Surrogate-model predictions for possibly hypothetical materials (not first-principles results)

When the point defect Sb_C in antifluorite Be2C is calculated with ML-DFT-HSE06 (remark: further charges may be stable), the trap level Et − Ev (+/0) is 2.01 eV.

We ran ML-DFT-r2SCAN on the neutral point defect V_Nd in Ba-Nd-Os-Hf compound BaNd3Os4Hf12 in P21/m, no. 11 (under neodymium-rich conditions) and found that its formation enthalpy is 2.59 eV.

When the point defect Ge_Si in Si in Fd-3m, no. 227 (in the growth regime where the defect forms most readily) is calculated with ML-r2SCAN with HSE06 band edges (remark: further charges may be stable), the defect formation energy E^f for a mid-gap Fermi level is 0.16 eV.

When the point defect Cd_i in Cd(OH)2 in P-3m1, no. 164 is calculated with ML-DD-RSH-CAM (remark: further charges may be stable), the trap level Et − Ev (+/0) is 4.83 eV.

We ran ML-DFT-r2SCAN on the Mg-Mn-Be-Ni compound Mg2Mn9Be6Ni in Pm, no. 6 and found that its ΔEf is -0.03 eV/atom.

When Pd(NO3)2 (001) in P21/c, no. 14 (from the bulk band edges) is calculated with ML-DFT-HSE06, the VBM depth below vacuum is 8.28 eV.

When Cu3O2(PO4) in Cmc21, no. 36 is calculated with ML-DFT-HSE06, the high-frequency relative permittivity is 4.05.

We ran ML-r2SCAN+rVV10 on Cs2RbTlO3 (cesium rubidium thallium oxide) in C2/m, no. 12 and found that its ΔEf is -1.27 eV/atom.

We ran ML-r2SCAN+rVV10 on glassy niobium boron tin oxide (B/(Nb+B+Sn) = 0.43, Sn/(Nb+B+Sn) = 0.08) (remark: a learned potential made the glass) and found that its E-modulus is 58 GPa.

When InAs/In0.3125Al0.4375Ga0.25As on GaAs(001) is calculated with ML-HSE06 + spin-orbit coupling (remark: this method failed a lab check), the conduction-band edge of In0.3125Al0.4375Ga0.25As above that of InAs is 0.75 eV.

When the orthorhombic KCuO2(110)/orthorhombic Co2Si(100) interface is calculated with ML-r2SCAN+rVV10 (remark: this method failed a lab check), the work of separation is 2.48 J m-2.

We ran ML-r2SCAN+U on the O–Mo exchange defect in MoO2 (molybdenum oxide) in P21/c, no. 14 (charge: 0) and found that its energy required to interchange two atoms on nearby lattice sites is 10.94 eV.

We ran ML-r2SCAN with HSE06's shift on amorphous Si88Sr8Al4 oxide (remark: a learned potential made the glass; this method failed a lab check) and found that its predicted optical band gap Eg from the Tauc plot is 7.10 eV.

When glassy AlTaZrON (14.3 at.% Al, 13.9 at.% Ta, 13.9 at.% Zr, 5.2 at.% O and 52.6 at.% N) is calculated with ML-r2SCAN+rVV10 (remark: a learned potential made the glass), the E-modulus is 169 GPa.

When the (010) surface of AcNbO4 (actinium niobium oxide) in P2/c, no. 13 is calculated with ML-r2SCAN+rVV10, the VBM depth below vacuum is 6.89 eV.

We ran ML-r2SCAN with HSE06 band edges on the point defect O_P in orthorhombic CdP2 (remark: further charges may be stable) and found that its trap level Et − Ev (0/-) is 1.15 eV.

When the point defect V_At in CsAt2 in I4/mmm, no. 139 is calculated with ML-DFT-HSE06 (remark: further charges may be stable), the trap level Et − Ev (+/0) is 0.94 eV.

When Be3AlN3 (beryllium aluminum nitride) in R3m, no. 160 is calculated with ML-r2SCAN, quasi-harmonic to first order, the r²SCAN orientation-averaged coefficient of linear thermal expansion at 300 K is 6.1 ppm/°C.

We ran ML-r2SCAN+rVV10 with HSE06 band edges on hexagonal NbN(10-11)/cubic ZnTe(100) (remark: this method failed a lab check) and found that its ΦBn is 1.06 eV.

We ran ML-r2SCAN with HSE06 band edges on the point defect Fe_Sr in Sr4Zr2Ga2O11 (strontium zirconium gallium oxide) in P-1, no. 2 (in the growth regime where the defect forms most readily) (remark: further charges may be stable) and found that its defect formation energy E^f for a mid-gap Fermi level is 1.77 eV.

We ran ML-r2SCAN+rVV10 on Ru(0001) on Ta2Si(101) (CuAl2 structure) (remark: this method failed a lab check) and found that its work of separation is 5.18 J m-2.

We ran ML-r2SCAN+rVV10 on C2/c Bi2Se3O10(100) on F-43m InAs(110), fit 2 (remark: this method failed a lab check) and found that its work of separation is 0.48 J m-2.

When GeSb4Se7 in P-3m1, no. 164 is calculated with ML-r2SCAN+rVV10, the conduction-band effective mass is 0.188 m_0.

We ran ML-DFT-r2SCAN on the (110) surface of W3Pd in P4/mmm and found that its surface formation energy is 2.90 J m-2.

When amorphous Pm58Si42 oxynitride with 31% N is calculated with ML-r2SCAN+rVV10 (remark: a learned potential made the glass), the mass density is 5.42 g/cc.

When Mg3SeS3 in I4mm, no. 107 is calculated with ML-r2SCAN+rVV10, the hole effective mass is 1.04 m_0.

We ran ML-RPBE on Te3Mo2O12 (001) in Pbcn, no. 60 and found that its energy of hydrogen adsorption with the revised Perdew–Burke–Ernzerhof (RPBE) functional is 0.19 eV.

When AuY5Se4 (gold yttrium selenide) in I4/mmm, no. 139 is calculated with ML-r2SCAN+rVV10, the B0 is 82 GPa.

We ran ML-DFT-r2SCAN on Sr2Pd3CuGe4 (strontium palladium copper germanide) in P-4m2, no. 115 and found that its ΔEf is -0.62 eV/atom.

When the (111) surface of RaGa2As2 (radium gallium arsenide) in P21/c, no. 14 (from the bulk band edges) is calculated with ML-r2SCAN+rVV10, the VBM depth below vacuum is 3.90 eV.

When glassy B0.649C0.175N0.175:H (43 at.% H, 1.851 g/cc) is calculated with ML-r2SCAN+rVV10 (remark: a learned potential made the glass), the formation energy is -0.14 eV/atom.

We ran ML-r2SCAN+rVV10 on the rhombohedral BaSnF6(11-20)/cubic BP(110) interface (remark: this method failed a lab check) and found that its work of separation is 0.54 J m-2.